Estimates, from a fitted model

# ML-estimated volume per atom [Å³]; ML-estimated Debye temperature θ_D [K]
silver bismuth indium sulfide (Ag2BiInS4) [Pnma]: 22.0 192
NiP4O6Cl10: 21.7 221
K2BaNi(PO4)2: 14.00 412
CrIO: 20.4 240
TePd2O5: 12.11 371
Zn10NiSi8Rh18: 13.11 398
Sr3Ti2TaO9: 12.31 487
Ga6H6IO6: 14.11 276
zirconium nickel oxide (Zr3NiO): 16.08 324
La5Lu2Al3Co9O24: 11.62 426
C20BIF14: 13.64 200
cerium cobalt iridium silicide (Ce3Co29Ir4Si10): 12.47 386
In5BrO10: 13.24 361
Sr2MgV2(H2O5)2: 11.05 436
CsTl(SO4)2: 15.69 218
BrCl5OF: 25.2 139
barium calcium palladium oxide (Ba3CaPdO6) [R-3c]: 16.01 338
CuAg8C4SClO: 16.56 180
Sr3La2Ir3O14: 13.80 356
cadmium cobalt boride (Cd3Co20B6): 10.58 432
barium holmium thallium selenide (BaHoTlSe3): 30.2 179
BaNaLaGe3O9: 14.99 374
KH2N0.8O0.2: 13.50 310
thallium copper iron selenide (TlCu1.81Fe0.19Se2): 21.4 159